Estimated by a model fitted to DFT

TiO2 (space group P42/mnm), F migration by the interstitial mechanism, rutile, charge +1 | ML-estimated HSE06 | migration barrier: 1.98 eV
molybdenite (MoS2) (space group P63/mmc), complex of an extra, interstitial Cl atom and a Mn atom at an interstitial site | ML-estimated HSE06 (remark: shallow levels aren't counted) | ε(+2/+1) above the valence band maximum: 0.45 eV
monoclinic HfO2 (space group P21/c), nearest-neighbour configuration of a single Mo atom replacing Hf and one Co atom in an interstitial position | estimated HSE06 (remark: shallow levels aren't counted) | charge transition level (+3/+2) below the conduction band minimum: 3.18 eV
3C-SiC, N substituting for C beside Al substituting for C | ML-HSE06 (remark: shallow levels aren't counted) | transition level above valence band (+1/0): 0.93 eV
wurtzite GaN, In in place of one Ga atom paired with a Sn_Ga substitution | ML-predicted HSE06 | binding energy, neutral complex from neutral partners: -0.02 eV
bixbyite In2O3, first-neighbour pair formed by the La-on-In substitution and the Ca-on-In substitution | estimated HSE06 (remark: shallow levels aren't counted) | thermodynamic 0/-1 level above the valence band: 0.91 eV
silicon, nearest-neighbor pair of an extra, interstitial Fe atom and an As_Si substitution | ML-estimated HSE06 | charge-neutral pair binding energy: 0.09 eV
HfZrO4 (space group Pc), interstitial Na directly beside the V_Hf defect, an ordered alloy | surrogate HSE06 (remark: shallow levels aren't counted) | location of ε(+1/0) above the valence band edge: 1.36 eV